Estimated by a model fitted to DFT

crystal & method & remark & ideal work of separation [J/m^2] \\
\hline
HoS(100) (Fm3̄m)/Ge(100) (Fd3̄m) interface & estimated r2SCAN+rVV10 & this method failed a lab check: work of separation & 1.6 \\
Na₂Se(111) (Fm3̄m)/PbTiO₃(100) (P4mm) interface & estimated r2SCAN+rVV10 & - & 0.9 \\
C2/m Nb6C5(11-1) on Im-3m Nb(110) & estimated r2SCAN+rVV10 & - & 4.4 \\
Fe(110) (Im3̄m)/ZrO₂(001) (P4₂/nmc) interface & estimated r2SCAN+rVV10 & this method failed a lab check: work of separation & 1.8 \\
ScSi(010) (Cmcm)/K₂PtCl₄(111) (P4/mmm) interface & estimated r2SCAN+rVV10 & this method failed a lab check: work of separation & 1.9 \\
HfGe₂(001) (Cmcm)/CaHCl(001) (P4/nmm) interface & estimated r2SCAN+rVV10 & this method failed a lab check: work of separation & 0.5 \\
Cu₂CdGeS₄(010) (Pmn2₁)/SbI₃(0001) (R3̄) interface & estimated r2SCAN+rVV10 & - & 0.2 \\
Ga(010) deposited on Si₃N₄(101̄0) (β-silicon nitride structure) & estimated r2SCAN+rVV10 & this method failed its lab check & 1.8 \\
CrB(111) (Cmcm)/In(101) (I4/mmm) interface & estimated r2SCAN+rVV10 & - & 2 \\
I-42m Cu2CdSiTe4(001) on Pn-3m Cu2O(110) & estimated r2SCAN+rVV10 & - & 1.2 \\
Pm-3m ScPt3(100) on F-43m BN(100) & estimated r2SCAN+rVV10 & this method failed a lab check: work of separation & 2.9 \\
ScNi₂(100) (Fd3̄m)/Tc(101̄1) (P6₃/mmc) interface & estimated r2SCAN+rVV10 & - & 4.5 \\
Nb₃Ge(100) (Pm3̄n)/TaSb₂(001) (C2/m) interface & estimated r2SCAN+rVV10 & - & 3.6 \\
CuPd(110) deposited on MgF₂(110) (rutile structure) & estimated r2SCAN+rVV10 & this method failed a lab check: a work of adhesion's change between two substrates & 0.6 \\
CuAu(001) (P4/mmm)/Bi₂Ru₂O₇(100) (Fd3̄m) interface & estimated r2SCAN+rVV10 & - & 2 \\
YSi₂(103) (I4₁/amd)/La₂BiO₂(103) (I4/mmm) interface & estimated r2SCAN+rVV10 & - & 1.4 \\
I4/mmm Ba2HfS4(001) on Pm-3m Na3OCl(100) & estimated r2SCAN+rVV10 & - & 0.7 \\
P4/mmm NbIr(110) on I4/mcm SrS2(001) & estimated r2SCAN+rVV10 & this method failed a lab check: work of separation & 3 \\
V(111) (Im3̄m)/Au(111) (Fm3̄m) interface & estimated r2SCAN+rVV10 & - & 3.6 \\
YIr₂(110) (Fd3̄m)/RbLaS₂(101̄4) (R3̄m) interface & estimated r2SCAN+rVV10 & this method failed a lab check: work of separation & 1.6 \\
ZrB₁₂(100) (Fm3̄m)/Ca(100) (Fm3̄m) interface & estimated r2SCAN+rVV10 & - & 2.6 \\
Mo(110) (Im3̄m)/Sr(101̄1) (P6₃/mmc) interface & estimated r2SCAN+rVV10 & - & 2.1 \\
YGe(001) (Cmcm)/VH₂(110) (Fm3̄m) interface & estimated r2SCAN+rVV10 & - & 1.9 \\
Al(100) (Fm3̄m)/TiSe(101̄0) (P6₃/mmc) interface & estimated r2SCAN+rVV10 & - & 0.9 \\